Output of a DFT surrogate (not calculations).

compound & functional & valence offset (film less substrate) [eV] \\
\hline
spinel ZnRh2O4(110)/hexagonal LiO(10-10) interface & ML-r2SCAN+rVV10 with HSE06 band edges & 0.33 \\
trigonal BaMg2Sb2(10-11)/orthorhombic Ba2ZnAs2(010) interface & ML-r2SCAN+rVV10 with HSE06 band edges & -0.02 \\
cubic FeS2(100)/monoclinic MgWO4(110) interface & ML-r2SCAN+rVV10 with HSE06 band edges & 2.41 \\
F-43m SiC(110) on I-42d CuInS2(110), fit 2 & ML-r2SCAN+rVV10 with HSE06 band edges & -0.61 \\
cubic CeO2(110)/hexagonal Na3P(0001) interface & ML-r2SCAN+rVV10 with HSE06 band edges & -2.39 \\
R-3c AlF3(11-20) on C2/m Al2O3(100) & ML-r2SCAN+rVV10 with HSE06 band edges & -4.42 \\
cubic K2Pt(111)/tetragonal CuInS2(103) interface & ML-r2SCAN+rVV10 with HSE06 band edges & 0.24 \\
P21/c La2Si2O7(011) on P42/n Ag4SiO4(101) & ML-r2SCAN+rVV10 with HSE06 band edges & -1.21 \\
cubic BP(110)/Ruddlesden-Popper Ca3Ti2O7(100) interface & ML-r2SCAN+rVV10 with HSE06 band edges & 2.34 \\
trigonal Te(10-10)/rhombohedral MnTiO3(10-14) interface & ML-r2SCAN+rVV10 with HSE06 band edges & 1.54 \\
I-42m Zr3GeO8(001) on P63/mmc MoSe2(0001), fit 2 & ML-r2SCAN+rVV10 with HSE06 band edges & -3.29 \\
trigonal GeO2(10-11)/hexagonal ZnO(11-20) interface & ML-r2SCAN+rVV10 with HSE06 band edges & -1.74 \\